A fitted model's guesses for real and hypothetical materials (not simulated directly):

- Ga2O3(010) (β-gallia structure)/V(110) interface: ML-r²SCAN+rVV10 with HSE06 band edges n-type Schottky barrier height 0.40 eV
- (Al2O3)0.445(Ta2O5)0.3(SrO)0.182(Sc2O3)0.073 glass: ML-r²SCAN+rVV10 (remark: a learned potential made the glass) Young's modulus 110 GPa
- Zn3In4Te9 (C2): ML-DD-RSH-CAM with spin-orbit coupling estimated energy gap 1.56 eV
- KRuO3 (P6_3/mmc): ML-r2SCAN meta-GGA (remark: without LO-TO splitting) highest phonon wavenumber at q = 0 (without LO–TO splitting) 760 1/cm
- Ga3Si13Te50Se34 glass: ML-r²SCAN+D3 (remark: a learned potential made the glass) estimated E_g (without band tails) 1.19 eV
- β-(In0.125Ga0.875)2O3/β-(Al0.375Ga0.625)2O3 interface, strained to β-Al1.25Ga0.75O3 (010): an ML model of a dielectric-dependent hybrid+SOC (remark: this method failed a lab check) valence band offset E_v(β-In0.25Ga1.75O3) − E_v(β-Al0.75Ga1.25O3) 0.01 eV
- LaSc0.75Lu0.25O3/BiSc0.25Lu0.75O3 on SrZr0.5Hf0.5O3(001): an ML model of a dielectric-dependent hybrid+SOC (remark: this method failed a lab check) conduction band offset E_c(BiSc0.25Lu0.75O3) − E_c(LaSc0.75Lu0.25O3) -1.84 eV
- Sc3PdN3 (Cmcm): ML-r2SCAN meta-GGA enthalpy of formation -1.67 eV/atom